Approximate values from a learned model for known or invented materials (not first-principles results)

We ran ML-r²SCAN on Be and Ga on each other's sites in Be3Ga2N4 in C2/c (charge: 0) and found that its formation energy of a close antisite pair is 0.72 eV. We ran ML-r²SCAN+rVV10 with HSE06 band edges on I4/mcm SrS2(112) on P-3m1 AgScSe2(10-12) and found that its valence-band offset (SrS2 minus AgScSe2) is -0.25 eV. We ran ML-r²SCAN+rVV10 on Pm-3m CuAu3(111) on top of Amm2 La4O4Se3(010) (remark: this method failed a lab check) and found that its work of separation is 1.04 J m-2. We ran ML-r²SCAN on a neutral Ge vacancy in BaGe6Rh2 in P6/m (Ge-rich) and found that its defect formation enthalpy ΔHf is 1.06 eV. We ran ML-HSE on glassy AlSiSrON (19.5 at.% Al, 13.5 at.% Si, 6.8 at.% Sr, 54.8 at.% O and 5.4 at.% N) (remark: a learned potential made the glass) and found that its estimated Eg (with band tails) is 4.62 eV. We ran ML-r²SCAN on Sb2Ge2O7 in Fd-3m and found that its compression modulus is 195 GPa. We ran ML-r²SCAN on π-YbBO3 (temperature: 300) and found that its isotropic average of the lattice thermal conductivity tensor at 300 K without isotopic disorder (phonon Boltzmann equation, r2SCAN meta-GGA) is 5.2 W/m-K. We ran ML-r²SCAN+rVV10 on Pt(001) on a BeO(10−10) substrate (remark: this method failed a lab check) and found that its work of separation is 0.89 J m-2.